Approximate values: calculated results with some random noise added.

The approximate r²SCAN+rVV10 with HSE06 band edges functional places the hole barrier for monoclinic TiS3(10-1) covered by tetragonal Zr2Ni(110) (remark: this method failed a lab check: a barrier's change between two metals on one substrate) at about 1.1 eV.
Checked the approximate r²SCAN+rVV10 with HSE06 band edges hole barrier for monolayer GaS on Sn(100) (remark: this method failed a lab check: a barrier's change between two contacts, against spectra) and got 2.6 eV.
As for Ni3Sn4 on Si(111) (remark: this method failed its lab check), the hole barrier with approximate r²SCAN with HSE06 band edges comes out at about 0.75 eV.
Property: hole barrier; system: RuO2 on c-BN(001) (remark: this method failed its lab check); approximate r²SCAN with HSE06 band edges value: 1.86 eV.
This section concerns Zr on Si(001), whose hole barrier in approximate r²SCAN with HSE06 band edges is 0.9 eV.
The short answer is that the approximate r²SCAN with HSE06 band edges hole barrier for ErGa3 on 4H-SiC(000-1) (remark: this method failed its lab check; 4f levels left out) is 1.14 eV.
Here the hole barrier for monoclinic MgV2O6(001) covered by cubic LaPt2(111) (remark: this method failed a lab check: a barrier's change between two metals on one substrate) is given by approximate r²SCAN+rVV10 with HSE06 band edges as 3.60 eV.
Within the approximate r²SCAN+rVV10 with HSE06 band edges approximation, the hole barrier for ML PdSe2 supported on IrO2(110) (remark: this method failed a lab check: a barrier's change between two contacts, against spectra) takes the value 0.45 eV.
Density functional theory with approximate r²SCAN+rVV10 with HSE06 band edges puts the hole barrier for tetragonal AlInAs2(100) [zincblende (110)] covered by tetragonal W5Si3(110) (remark: this method failed a lab check: a barrier's change between two metals on one substrate) at about 0.6 eV.
The short answer is that the approximate r²SCAN+rVV10 with HSE06 band edges hole barrier for orthorhombic CdP2(100) covered by cubic LaBi(100) (remark: this method failed a lab check: a barrier's change between two metals on one substrate) is 0.87 eV.
Approximate r²SCAN with HSE06 band edges predicts the hole barrier for the crystalline WYC2/ZrO2 interface (remark: a learned potential made the glass; doubtful) to be about 4.3 eV.
The approximate r²SCAN+rVV10 with HSE06 band edges prediction for the hole barrier of rhombohedral LiNbO3(11-20) covered by orthorhombic ZrSi2(001) (remark: this method failed a lab check: a barrier's change between two metals on one substrate) is about 4.17 eV.
The entry for Ru on O-terminated diamond(110) (remark: this method failed its lab check) records the approximate r²SCAN with HSE06 band edges hole barrier as 2.04 eV.
For NiGa on 3C-SiC(001) (remark: this method failed its lab check), approximate r²SCAN with HSE06 band edges gives the hole barrier as about 1.6 eV.
We report the approximate r²SCAN with HSE06 band edges hole barrier for PtGe2 on GaSb(110) (remark: this method failed a lab check: a barrier's change between two contacts on one III–V crystal; this method failed a lab check: a barrier's change between two nitrides or other such compounds on Si or Ge) as 0.31 eV.
The entry for rhombohedral MgTiO3(0001) covered by hexagonal AlB2(0001) (remark: this method failed a lab check: a barrier's change between two metals on one substrate) records the approximate r²SCAN+rVV10 with HSE06 band edges hole barrier as 2.4 eV.
Approximate r²SCAN+rVV10 with HSE06 band edges hole barrier for Pa-3 PdSb2(110) on Imma MgB7(011) (remark: this method failed a lab check: a barrier's change between two metals on one substrate): about 0.70 eV.
Approximate r²SCAN+rVV10 with HSE06 band edges hole barrier for monoclinic InNbO4(010) covered by orthorhombic ScSi(001) (remark: this method failed a lab check: a barrier's change between two metals on one substrate): about 4.15 eV.
